ML-DFT-HSE06 gives BaFrSbS4 in P2_1/m a predicted E_gap of 3.04 eV. ML-DFT-HSE06 gives AgCuSb2S4 in P-1 a predicted E_gap of 1.75 eV. ML-GW (G₀W₀@r²SCAN) gives RhSrAsO6 in P-1 a predicted E_gap of 1.39 eV. ML-DFT-HSE06 gives RuCaPdF7 in P2_1/c a predicted E_gap of 2.25 eV. ML-DFT-HSE06 gives Nb2ZnSr6O12 in C2/m a predicted E_gap of 4.25 eV. ML-DFT-HSE06 predicts that InAc3O6 in R-3 has a predicted E_gap of 4.18 eV. ML-DFT-HSE06 gives AlLiBr4 in I-4 a predicted E_gap of 5.86 eV. ML-DFT-HSE06 predicts that Ge2ZnHF6 in Pnnm has a predicted E_gap of 5.44 eV. ML-DFT-HSE06 gives RuAgLi2F8 in Cmmm a predicted E_gap of 1.24 eV. ML-DFT-HSE06 predicts that Fe2InO6 in P-1 has a predicted E_gap of 1.79 eV. ML-GW (G₀W₀@r²SCAN) gives Al9Be2MgY3S21 in P-1 a predicted E_gap of 4.05 eV. ML-DFT-HSE06 gives GaTl9Si3O12 in P2_1 a predicted E_gap of 2.63 eV. ML-DD-r²SCANH with spin-orbit coupling predicts that CrZnO4 in P2_1/c has a predicted E_gap of 4.54 eV. ML-DFT-HSE06 gives IrCdBa2O6 in Pnnm a predicted E_gap of 1.96 eV. ML-DFT-HSE06 gives MgCo(HPO3)2·5H2O in P-1 a predicted E_gap of 5.10 eV. ML-DFT-HSE06 gives TiInBa2Te5 in Cmc2_1 a predicted E_gap of 1.45 eV. ML-GW (G₀W₀@r²SCAN) gives In2Th3Ca3N8 in Pna2_1 a predicted E_gap of 2.49 eV. ML-DFT-HSE06 predicts that Be2Si2AsN3 in C2 has a predicted E_gap of 2.96 eV. ML-DFT-HSE06 gives Pd4CdZn3Rb5F24 in P-1 a predicted E_gap of 1.47 eV. ML-DFT-HSE06 gives CrB6O12 in R-3 a predicted E_gap of 2.50 eV. ML-DFT-HSE06 gives AlNiAtO6 in P4_2nm a predicted E_gap of 1.12 eV. ML-DFT-HSE06 predicts that Mn2TeSe3 in Pm has a predicted E_gap of 0.00 eV. ML-DFT-HSE06 predicts that IrP2O6F2 in P-3m1 has a predicted E_gap of 1.41 eV. ML-DFT-HSE06 predicts that Cs2AsBr5 in I4mm has a predicted E_gap of 3.39 eV. ML-DFT-HSE06 gives TlCuZrSe2S in Cmcm a predicted E_gap of 1.09 eV. ML-DFT-HSE06 predicts that SiGeAs2 in Ima2 has a predicted E_gap of 1.09 eV. ML-DFT-HSE06 predicts that EuRb2P4O12 in I-4 has a predicted E_gap of 2.79 eV. ML-DFT-HSE06 predicts that SrAsTe2 in P2 has a predicted E_gap of 0.99 eV. an ML model of an optimally tuned hybrid with spin-orbit coupling predicts that AlCuGeS4 in I-4 has a predicted E_gap of 3.34 eV. ML-DD-RSH-CAM with spin-orbit coupling gives SrMg3Te3H6O13 in P-1 a predicted E_gap of 6.88 eV. ML-DFT-HSE06 gives TaNb2WS8 in C2/m a predicted E_gap of 0.00 eV. ML-DFT-HSE06 predicts that ZnCdS2 in I-42d has a predicted E_gap of 2.62 eV.